Output of a DFT surrogate for known or invented materials (not simulated directly).

Compound & Method & Interface energy [J/m2] \\
\hline
VNi2 on InGaAs2(001) & ML-r²SCAN & 0.90 \\